{"formula": "K3Ag3As2", "sg": "#166", "case": "temperature: 300", "xc": "ML-r²SCAN+rVV10", "mean lattice thermal conductivity with one isotope of each element at 300 K by the Boltzmann equation in r2SCAN [W/(m K)]": 0.9}
{"formula": "BaRuBr2Cl4", "sg": "#156", "case": "temperature: 300", "xc": "ML-r²SCAN+rVV10", "mean lattice thermal conductivity with one isotope of each element at 300 K by the Boltzmann equation in r2SCAN [W/(m K)]": 0.6}
{"formula": "Ti2AlGaSe7S", "sg": "P4/n", "case": "at 300 K", "xc": "ML-r²SCAN+rVV10", "isotopically pure lattice thermal conductivity [W/(m K)]": 2.9}
{"formula": "YAl3C3", "sg": "#61", "case": "temperature: 300", "xc": "ML-r²SCAN+rVV10", "mean lattice thermal conductivity with one isotope of each element at 300 K by the Boltzmann equation in r2SCAN [W/(m K)]": 7}
{"formula": "C9H11N3O2", "sg": "#33", "case": "temperature: 300", "xc": "ML-r²SCAN+rVV10", "mean lattice thermal conductivity with one isotope of each element at 300 K by the Boltzmann equation in r2SCAN [W/(m K)]": 1.4}
{"formula": "CrFeSeF9", "sg": "#161", "case": "temp. 300 K", "xc": "ML-r²SCAN+U", "isotopically pure lattice thermal conductivity [W/(m K)]": 2.1}
{"formula": "Dy2NiPtO6", "sg": "#14", "case": "temp. 300 K", "xc": "ML-r²SCAN+U", "isotopically pure lattice thermal conductivity [W/(m K)]": 6}
{"formula": "AuGaO2", "sg": "#119", "xc": "ML-r2SCAN", "mean lattice thermal conductivity with one isotope of each element at 300 K by the Boltzmann equation in r2SCAN [W/(m K)]": 20}
{"formula": "SrMn3(P2O7)2", "sg": "#14", "case": "temp. 300 K", "xc": "ML-r²SCAN+U", "isotopically pure lattice thermal conductivity [W/(m K)]": 2.4}
{"formula": "TcMo3Se4S4", "sg": "#4", "case": "temperature: 300", "xc": "ML-r²SCAN+rVV10", "mean lattice thermal conductivity with one isotope of each element at 300 K by the Boltzmann equation in r2SCAN [W/(m K)]": 38}
{"formula": "PbBiO3", "sg": "#14", "case": "temp. 300 K", "xc": "ML-r2SCAN", "isotopically pure lattice thermal conductivity [W/(m K)]": 1.3}
{"formula": "Y2Po2O7", "sg": "#227", "case": "temp. 300 K", "xc": "ML-r2SCAN", "isotopically pure lattice thermal conductivity [W/(m K)]": 2.2}